{"compound": "orthorhombic HgCs₂Cl", "space_group": "Cmcm, #63", "method": "ML-PBEsol + SOC", "room-temperature resistivity [μΩ·cm]": 72}
{"compound": "orthorhombic Sc₃SbSe₂", "space_group": "Immm, #71", "method": "ML-DFT (r2SCAN)", "room-temperature resistivity [μΩ·cm]": 33.7}